Rough figures, taken from calculations and perturbed at random

Q: What does approximate HSE06 hybrid DFT give for Al on Si's site next to a vacancy of C in 4H-SiC [P63mc]?
A: The binding energy of the complex (E_F = E_v + E_g/2, positive = bound) is 1.53 eV.

Task: estimate the approximate HSE06 hybrid DFT result for Ga on Zn's site next to a vacancy of O in wurtzite ZnO [P63mc].
Answer: binding energy of the complex (Ga_Zn (q = +1) + Vac_O (q = +2) ⇌ (Ga_Zn-Vac_O) (q = +3), positive = bound) -1.08 eV

Task: estimate the approximate HSE06 hybrid DFT result for the Zn_Ga–Fᵢ pair in wurtzite gallium nitride [P6₃mc] (remark: Zn_Ga–F_i can rearrange into a lower defect; F_i can rearrange into a lower defect).
Answer: binding energy of the complex (Zn_Ga (q = -1) + Fᵢ (q = 0) ⇌ (Zn_Ga-Fᵢ) (q = -1), positive = bound) 0.32 eV

Q: What does approximate HSE06 hybrid DFT give for the In_Hf–Sr_Hf pair in monoclinic hafnium oxide?
A: The binding energy of the complex (E_F = E_v + E_g/2, positive = bound) is -0.09 eV.

Task: estimate the approximate HSE06 hybrid DFT result for the N_Si–S_Si pair in diamond cubic silicon.
Answer: binding energy of the complex (N_Si (q = 0) + S_Si (q = 0) ⇌ (N_Si-S_Si) (q = 0), positive = bound) 2.24 eV

Task: estimate the approximate HSE06 hybrid DFT result for the Cl_O–Zn_Ga pair in monoclinic gallium oxide.
Answer: binding energy of the complex (Cl_O (q = +1) + Zn_Ga (q = 0) ⇌ (Cl_O-Zn_Ga) (q = +1), positive = bound) 0.62 eV

Task: estimate the approximate HSE06 hybrid DFT result for the F_O–Ga_Hf pair in HZO [Pc] (alloy with ordered site occupancy).
Answer: binding energy of the complex (F_O (q = +1) + Ga_Hf (q = 0) ⇌ (F_O-Ga_Hf) (q = +1), positive = bound) 0.13 eV

Q: What does approximate HSE06 hybrid DFT give for the N_O–Vac_O pair in IGZO [P2/m] (alloy with ordered site occupancy)?
A: The binding energy of the complex (N_O (q = -1) + Vac_O (q = 0) ⇌ (N_O-Vac_O) (q = -1), positive = bound) is 0.74 eV.

Q: What does approximate HSE06 hybrid DFT give for a vacancy of N next to interstitial H in β-Si3N4 [P63/m] (remark: the host may rearrange around v_N–H_i(0))?
A: The binding energy of the complex (Vac_N (q = -1) + Hᵢ (q = +1) ⇌ (Vac_N-Hᵢ) (q = 0), positive = bound) is 2.58 eV.

Q: What does approximate HSE06 hybrid DFT give for the Vac_O–Vac_O pair in rutile tin dioxide [P4₂/mnm]?
A: The binding energy of the complex (n-type limit, E_F = E_c, positive = bound) is 1.04 eV.

Task: estimate the approximate HSE06 hybrid DFT result for the Vac_O–Vac_Si pair in α-quartz silica [P3₂21] (remark: a lower state of v_O–v_Si(+2) may be missing; v_O–v_Si(+2) may not be converged).
Answer: binding energy of the complex (Vac_O (q = +2) + Vac_Si (q = 0) ⇌ (Vac_O-Vac_Si) (q = +2), positive = bound) 3.57 eV

Q: What does approximate HSE06 hybrid DFT give for the Vac_Ca–Vac_Ca pair in calcium fluoride [Fm3̄m] (remark: the host may rearrange around v_Ca–v_Ca(0); the host may rearrange around v_Ca(0))?
A: The binding energy of the complex (Vac_Ca (q = 0) + Vac_Ca (q = 0) ⇌ (Vac_Ca-Vac_Ca) (q = 0), positive = bound) is 1.33 eV.

Task: estimate the approximate HSE06 hybrid DFT result for Cl on Te's site next to a vacancy of Zn in ZnTe [F-43m].
Answer: binding energy of the complex (neutral pair from neutral constituents, positive = bound) 2.95 eV

Task: estimate the approximate HSE06 hybrid DFT result for Sn on Ge's site next to interstitial F in diamond-cubic Ge [Fd-3m].
Answer: binding energy of the complex (Sn_Ge (q = 0) + Fᵢ (q = -1) ⇌ (Sn_Ge-Fᵢ) (q = -1), positive = bound) 0.08 eV

Task: estimate the approximate HSE06 hybrid DFT result for the N_O–Vac_Y pair in cubic yttrium oxide.
Answer: binding energy of the complex (N_O (q = +2) + Vac_Y (q = -1) ⇌ (N_O-Vac_Y) (q = +1), positive = bound) 5.43 eV

Task: estimate the approximate HSE06 hybrid DFT result for the Sc_Al–Ti_Al pair in wurtzite aluminum nitride.
Answer: binding energy of the complex (Sc_Al (q = 0) + Ti_Al (q = -1) ⇌ (Sc_Al-Ti_Al) (q = -1), positive = bound) 0.11 eV

Q: What does approximate HSE06 hybrid DFT give for the Al_Si–Y_Hf pair in hafnium silicate [I4₁/amd]?
A: The binding energy of the complex (Al_Si (q = 0) + Y_Hf (q = -1) ⇌ (Al_Si-Y_Hf) (q = -1), positive = bound) is 0.1 eV.

Task: estimate the approximate HSE06 hybrid DFT result for the Mg_Al–Vac_Al pair in sapphire (alumina) (remark: Mg_Al–v_Al(+2) can rearrange into a lower defect; the host may rearrange around Mg_Al–v_Al(+2); Mg_Al–v_Al can rearrange into a lower defect; v_Al(+3) can rearrange into a lower defect; the host may rearrange around v_Al(+3); v_Al can rearrange into a lower defect).
Answer: binding energy of the complex (p-type limit, E_F = E_v, positive = bound) 0.26 eV

Task: estimate the approximate HSE06 hybrid DFT result for the P_S–W_Mo pair in 2H-molybdenum disulfide [P6₃/mmc].
Answer: binding energy of the complex (n-type limit, E_F = E_c, positive = bound) -0.18 eV